Estimates, from a fitted model

For each compound: ML-estimated static relative permittivity; ML-estimated highest Γ-point phonon frequency [meV]
BaNdFeCu0.95Ni0.05O5.08: 21 80.6
FS2Si2: 7.8 90.2
Y2Pt2O7: 13 85.7
Ca0.8Ba0.2Co0.92Al0.16Si1.92O6: 9 132
Na2CaNb4O12: 39 109
Ba2LaSbSe6: 26 28.3
Y5As2ClO10: 12 100
Al2TeO6: 11 106